A fitted model's guesses for materials that may not exist.

* Pnma CaZrO3(010) on P-3m1 Tm2O2S(0001): ML-r2SCAN+rVV10 (remark: this method failed a lab check) work of separation 1.83 J/m²
* P63mc GaN(10-10) on I-4 GaPO4(100): ML-r2SCAN+rVV10 (remark: this method failed a lab check) work of separation 1.43 J/m²
* Pmmn Cu3Ge(100) on Pnma NiGe(001): ML-r2SCAN+rVV10 (remark: this method failed a lab check) work of separation 2.26 J/m²
* SiO2(10-10) [P3221]/RuAl(110) [Pm-3m] junction: ML-r2SCAN+rVV10 (remark: this method failed a lab check) work of separation 2.92 J/m²
* Fm-3m PrH2(110) on I41/amd MoB(001): ML-r2SCAN+rVV10 (remark: this method failed a lab check) work of separation 2.08 J/m²
* NbIr(101) [P4/mmm]/Ti3SiC2(0001) [P63/mmc] junction: ML-r2SCAN+rVV10 (remark: this method failed a lab check) work of separation 5.02 J/m²
* PbSe(100) [Fm-3m]/GaN(11-20) [P63mc] junction: ML-r2SCAN+rVV10 (remark: this method failed a lab check) work of separation 0.90 J/m²
* RuB2(100) [Pmmn]/Er2O2Se(0001) [P-3m1] junction: ML-r2SCAN+rVV10 (remark: this method failed a lab check) work of separation 1.51 J/m²
* Ag5SbS4(010) [Cmc21]/FeSi2(110) [Cmce] junction, coincidence cell 2: ML-r2SCAN+rVV10 (remark: this method failed a lab check) work of separation 1.63 J/m²
* Ru5Si3(010) [Pbam]/Sr3SiO(010) [Pnma] junction: ML-r2SCAN+rVV10 (remark: this method failed a lab check) work of separation 1.95 J/m²
* LaCuO3(01-12) [R-3c]/BaTe(100) [Fm-3m] junction: ML-r2SCAN+rVV10 (remark: this method failed a lab check) work of separation 1.79 J/m²
* Al(111) [Fm-3m]/AlNbO4(001) [C2/m] junction: ML-r2SCAN+rVV10 (remark: this method failed a lab check) work of separation 0.64 J/m²